Estimated by a model fitted to DFT

- SrSn(010)/CuAlSe2(101) stack: surrogate r2SCAN+rVV10 (remark: this method failed a lab check: work of separation) ideal work of separation 0.86 J/m²
- Cu2SiS3(010)/cubic CdS(110) stack: surrogate r2SCAN+rVV10 ideal work of separation 0.51 J/m²
- Yb(100)/KMgF3(110) stack: surrogate r2SCAN+rVV10 (remark: this method failed a lab check: work of separation) ideal work of separation 0.91 J/m²
- CrO2(110)/Ag2BaGeS4(100) stack: surrogate r2SCAN+rVV10 (remark: this method failed a lab check: work of separation) ideal work of separation 0.6 J/m²
- Nb(110)/TiC(110) (rock salt type) stack: surrogate r2SCAN+rVV10 (remark: this method has passed no lab check, and failed one on pairs that react) ideal work of separation 4.99 J/m²
- SrPd2(111)/monoclinic MoO2(010) stack: surrogate r2SCAN+rVV10 ideal work of separation 2 J/m²
- Co2Al9(101)/B6P(0001) stack: surrogate r2SCAN+rVV10 (remark: this method failed a lab check: work of separation) ideal work of separation 3.34 J/m²
- GdSb(100)/ScGe2(010) stack: surrogate r2SCAN+rVV10 ideal work of separation 1.45 J/m²
- PrPt2(100)/WSi2(110) stack: surrogate r2SCAN+rVV10 ideal work of separation 3.39 J/m²
- Cr3C2(001)/RbO(001) stack: surrogate r2SCAN+rVV10 (remark: this method failed a lab check: work of separation) ideal work of separation 0.51 J/m²
- Li3Sb(111)/Nd2O2Te(103) stack: surrogate r2SCAN+rVV10 ideal work of separation 0.75 J/m²
- Pm-3m VTc(110) on Ia-3 Ho2O3(110): surrogate r2SCAN+rVV10 (remark: this method failed a lab check: work of separation) ideal work of separation 1.99 J/m²
- R-3 CaSnO3(01-12) on Fd-3m ZnAl2O4(100): surrogate r2SCAN+rVV10 ideal work of separation 2.69 J/m²
- Mn5Ge3(10-10)/Zr3Al3C5(0001) stack: surrogate r2SCAN+rVV10 ideal work of separation 2.18 J/m²
- WSi2(101)/HoHg(110) stack: surrogate r2SCAN+rVV10 ideal work of separation 2.78 J/m²
- C2/m Ni3Sn4(100) on Pm-3m HoTl(100): surrogate r2SCAN+rVV10 ideal work of separation 3.31 J/m²
- FeB(210)/Y2C3(100) stack: surrogate r2SCAN+rVV10 ideal work of separation 2.36 J/m²
- AuZn(100)/Co2FeAl(100) stack: surrogate r2SCAN+rVV10 ideal work of separation 3.81 J/m²
- CuPd(110)/Si2N2O(010) (sinoite type) stack: surrogate r2SCAN+rVV10 (remark: this method failed its lab check) ideal work of separation 2.04 J/m²
- Mo2B(001)/PaIr3(110) stack: surrogate r2SCAN+rVV10 ideal work of separation 5.39 J/m²
- Nb(110)/VB(111) (CrB type) stack: surrogate r2SCAN+rVV10 (remark: this method has passed no lab check, and failed one on pairs that react) ideal work of separation 4.73 J/m²
- YGe(111)/Pt3Ge(101) stack: surrogate r2SCAN+rVV10 ideal work of separation 2.95 J/m²
- ZrGe2(010)/RbNdS2(10-11) stack: surrogate r2SCAN+rVV10 (remark: this method failed a lab check: work of separation) ideal work of separation 0.66 J/m²
- P-31c Ti3O(10-11) on Pnma NiSi(001): surrogate r2SCAN+rVV10 ideal work of separation 4.27 J/m²